These notes report only estimates from a machine-learned model of what the named methods would give, not calculations or measurements. Some random noise has been added.

This section concerns an interface holding Ti at a coverage of 1/4 ML between Rh(001) and rutile-type SnO2(110) (remark: not checked against measurements), whose work of separation (relaxed, with the impurity staying on whichever surface gives the lower energy) in ML-estimated r2SCAN is 1.54 J/m².
The ML-estimated r2SCAN+rVV10 result for the relaxed separation energy per unit area of a film of TiN(001) on OsO2(110) (rutile structure) with B impurities at 1.0e15 cm⁻² at the interface (remark: this method has passed no lab check, and failed one on pairs that react) is 2.1 J/m².
For a system consisting of a film of Pt(001) on O-ended delafossite-type PdCoO2(0001) with 6.1 Al atoms per square nanometre at the interface (remark: not checked against measurements), the ML-estimated r2SCAN relaxed work of separation is 3.5 J/m2.
If you need the relaxed work of separation for the Bi(0001)/Ti-ended aluminium diboride-type TiB2(0001) boundary decorated with Si at 13.4 atoms per nm² (remark: this method has passed no lab check, and failed one on pairs that react), ML-estimated r2SCAN+rVV10 gives 0.5 J/m².
ML-estimated r2SCAN+rVV10 | Cu3Au(111) on VB(101) (CrB structure) with 1/2 ML of C between them (remark: this method has passed no lab check, and failed one on pairs that react) | relaxed work of separation (impurity left on the energetically preferred surface) | 2.18 J/m²
As for Ni(111)/Ta-ended TaN(0001) (ε-TaN structure) with a sheet density of 5.7e14 B atoms per cm² between film and substrate (remark: not checked against measurements), the relaxed work of separation (impurity left on the energetically preferred surface) with ML-estimated r2SCAN comes out at 5.6 J/m2.
This section concerns Pt(111) on corundum-type In2O3(11-20) with 9.8 atoms of Cl per square nanometre where the two meet (remark: this method failed a lab check: a work of adhesion's change between two substrates), whose relaxed separation work (lower of the values for leaving the impurity on the film or on the substrate) in ML-estimated r2SCAN+rVV10 is 0.73 J/m².
In the case of a layer of La(111) on a substrate of VB(101) (CrB structure) with B at a coverage of 1.00 ML sandwiched between them (remark: this method has passed no lab check, and failed one on pairs that react), the relaxed work of separation from ML-estimated r2SCAN+rVV10 is 3.69 J/m2.
Density functional theory with ML-estimated r2SCAN puts the relaxed separation work (lower of the values for leaving the impurity on the film or on the substrate) for Li(110) deposited over H at 7.2 atoms per nm² on Nb-ended NbB2(0001) (aluminium diboride structure) (remark: not checked against measurements) at 1.8 J/m2.
Evaluating the work of adhesion (energy per area to part the interface into relaxed surfaces, leaving the impurity where the energy is lower) for a film of Ca(111) on Ti-ended Ti2AlC(0001) (211 MAX structure) with O at 1.71 monolayer coverage at the interface (remark: this method has passed no lab check, and failed one on pairs that react) with ML-estimated r2SCAN+rVV10 gives 3.05 J/m2.
Modelling In(101) bonded to CoSi2(110) (fluorite structure) with F at an areal density of 7.0 nm^-2 in between (remark: not checked against measurements) with ML-estimated r2SCAN, one finds that the relaxed work of separation is about 0.7 J/m2.
Evaluating the interfacial work of separation for the Sn(100)/Li2O(111) (antifluorite structure) stack with an amount of Cr equivalent to 0.42 ML between the layers (remark: not checked against measurements) with ML-estimated r2SCAN gives about 0.30 J/m2.
In ML-estimated r2SCAN+rVV10, the work of separation (relaxed separated slabs minus the joined interface, per unit area, with the impurity on its preferred side) associated with the interface between Au(111) and rutile-type RuO2(100) containing Cr at an areal density of 6.2 nm^-2 (remark: this method has passed no lab check, and failed one on pairs that react) is 1.6 J/m².
Applied to the Ga(010)/Nb2O5(111) (B-type pentoxide structure) boundary decorated with 5.0 F atoms per square nanometre (remark: this method failed a lab check: a work of adhesion's change between two substrates), ML-estimated r2SCAN+rVV10 gives the work of separation (relaxed separated slabs minus the joined interface, per unit area, with the impurity on its preferred side) as about 1.09 J/m².
